Machine-learning estimates, not calculations

At the ML-predicted r²SCAN+rVV10 level, NbP(103) [I41md] grown on Nb2Se(100) [C2/m] shows a work of separation of 2.01 J m-2. At the ML-predicted r²SCAN+rVV10 level, ZrTe5(010) [Cmcm] grown on TiSi2(111) [Fddd] shows a work of separation of 0.48 J m-2. At the ML-predicted r²SCAN+rVV10 level, the In(101)–NbC(110) interface (remark: this method has passed no lab check, and failed one on pairs that react) shows a work of separation of 2.32 J m-2. According to ML-predicted r²SCAN+rVV10, P-43m Cu3VS4(100) on I41/a SrWO4(001) has a work of separation of 0.76 J m-2.